## Fm-3m VN(100) on Fm-3m Rh(100)
ML-r2SCAN+rVV10 results
remark: this method failed a lab check
work of separation: 3.05 J/m^2

## SiO₂(100) [P4₃2₁2] deposited on cubic InSb(110)
ML-r2SCAN+rVV10 results
remark: this method failed a lab check
work of separation: 1.48 J/m^2